Estimated by a model fitted to DFT

Task: estimate the ML-predicted r2SCAN+rVV10 result for P-3m1 Ta2C(10-10) on P213 CoSi(100).
Answer: work of separation 4.91 J/m²

Task: estimate the ML-predicted r2SCAN+rVV10 result for Mo₃Ga (110)/Na (100).
Answer: work of separation 1.62 J/m²